| formula | space group | method | remark | predicted band gap [eV] |
|---|---|---|---|---|
| Ga2Sc2Ge2C | P4mm | ML-hybrid DFT (HSE06) | - | 0.00 |
| TlHBr | P-6m2 | ML-hybrid DFT (HSE06) | - | 3.10 |
| BiIn3Na4O8 | P21/c | ML-hybrid DFT (HSE06) | - | 2.85 |
| KBa2Dy2AgSe6 | Cmcm | ML-DD-RSH-CAM with spin-orbit coupling | 4f levels left out | 2.48 |